These calculated values have been blurred a little, so none is exact.

The approximate HSE06 binding energy (positive if they attract) (between neutral defects) for hafnium-site silicon paired with hafnium-site lanthanum in orthorhombic HfO2 (Pca21) is about 0.9 eV.
In the case of a vacancy on the oxygen sublattice paired with oxygen-site nitrogen in A-La2O3 (remark: a level of N_O–v_O may be missing), the binding energy (positive if they attract) (between neutral defects) from approximate HSE06 is about 1.96 eV.
The binding energy (positive if they attract) (between neutral defects) for a vacancy on the tin sublattice paired with tin-site niobium in rutile SnO2 (P42/mnm) (remark: the host may rearrange around Nb_Sn–v_Sn(0); Nb_Sn–v_Sn can rearrange into a lower defect; v_Sn(0) can rearrange into a lower defect; the host may rearrange around v_Sn(0); v_Sn can rearrange into a lower defect), according to approximate HSE06, is 3.24 eV.
We report the approximate HSE06 binding energy (positive if they attract) (between neutral defects) for a hydrogen interstitial defect paired with a vacancy on the zinc sublattice in monoclinic ZnGaInO4 (P2/m, alloy in an ordered configuration) (remark: the host may rearrange around v_Zn(0)) as 3.77 eV.
For N on Ge's site next to S on Ge's site in diamond-cubic Ge (Fd-3m), the binding energy (positive if they attract) (between neutral defects) expected from approximate HSE06 is about 1.75 eV.
The value we adopt for the approximate HSE06 binding energy (positive if they attract) (between neutral defects) of C on B's site next to a vacancy of N in BN (F-43m) (remark: C_B–v_N can rearrange into a lower defect; v_N can rearrange into a lower defect) is about 3.9 eV.
System: a vacancy on the gallium sublattice paired with nitrogen-site oxygen in wurtzite GaN (P63mc); functional: approximate HSE06; binding energy (positive if they attract) (between neutral defects): about 3.9 eV.
With exchange and correlation described by approximate HSE06, the binding energy (positive if they attract) (between neutral defects) for Ge on Si's site next to Ge on Si's site in α-quartz SiO2 (P3221) is -0.36 eV.
Applied to nitrogen-site oxygen paired with nitrogen-site oxygen in wurtzite GaN, approximate HSE06 gives the binding energy (positive if they attract) (between neutral defects) as about -0.28 eV.
Density functional theory with approximate HSE06 puts the binding energy (positive if they attract) (between neutral defects) for Sb on Sn's site next to Ta on Sn's site in rutile SnO2 (P42/mnm) at about -0.5 eV.
Approximate HSE06 predicts the binding energy (positive if they attract) (between neutral defects) for aluminum-site titanium paired with aluminum-site beryllium in wurtzite AlN (P63mc) to be about 3.54 eV.
Method: approximate HSE06; property: binding energy (positive if they attract) (between neutral defects); structure: an oxygen self-interstitial paired with lanthanum-site aluminum in hexagonal La2O3 (P-3m1); value: about 0.53 eV.
The approximate HSE06 binding energy (positive if they attract) (between neutral defects) for germanium-site phosphorus paired with germanium-site hafnium in quartz-type GeO2 is 0.68 eV.
For the binding energy (positive if they attract) (between neutral defects) of a vacancy on the oxygen sublattice paired with aluminum-site hafnium in sapphire (Al2O3), approximate HSE06 yields about 2.11 eV.
